Rough figures, taken from calculations and perturbed at random

## hafnon, HfSiO4, diffusing Pt interstitials in the +2 charge state
approximate r2SCAN results
migration barrier (along [0 0 1]): 1.13 eV

## bulk hexagonal BN, N_B substitutional defect in the first coordination shell of one N atom in place of a host B atom
approximate HSE06 results
remark: the host may rearrange around N_B–N_B(-1); the host may rearrange around N_B(-1)
binding energy associated with N_B(-1) + N_B(0) → N_B–N_B(-1): 0.38 eV